Machine-learning estimates, not calculations

Crystal & Symmetry & System & Functional & Result \\
\hline
wurtzite AlN & P63mc & Sn on Al's site next to Zn on Al's site & surrogate HSE06 & energy gain upon Sn_Al(+1) + Zn_Al(0) → Sn_Al–Zn_Al(+1) 0.1 eV \\
β-Si3N4 & P63/m & Sc on Si's site next to interstitial vanadium (V, which isn't a vacancy) & ML-HSE06 & binding energy (neutral pair from neutral constituents, > 0 is attractive) 4.31 eV \\
silicon & - & Cr interstitial and Bi at a site normally held by Si side by side & ML-HSE06 & binding energy (positive if they attract) (Fermi level at mid-gap) -0.27 eV \\
wurtzite GaN & P63mc & complex of a Cu interstitial and a F interstitial & estimated HSE06 & equilibrium binding energy at mid-gap 0.92 eV \\
rutile GeO2 & P42/mnm & nearest-neighbor pair of Zn at a Ge site and Sb in place of one Ge atom & ML-predicted HSE06 & binding energy (positive if they attract) (Sb_Ge(+1) + Zn_Ge(0) → Sb_Ge–Zn_Ge(+1)) 0.25 eV \\
θ-Al2O3 & - & Ga_O substitution next to Nb at an Al site & estimated HSE06 & binding energy of the neutral pair 2.43 eV \\
cubic BAs & F-43m & Mn on B's site next to Mo on B's site & estimated HSE06 & stabilization energy of the pair in Mn_B(0) + Mo_B(+2) → Mn_B–Mo_B(+2) 0.24 eV \\
polar orthorhombic HfO2 & Pca21 & Se_O substitutional defect directly beside an extra Na atom between lattice sites & surrogate HSE06 & charge-conserving binding energy for Se_O(0) + Na_i(-1) → Se_O–Na_i(-1) 0.59 eV \\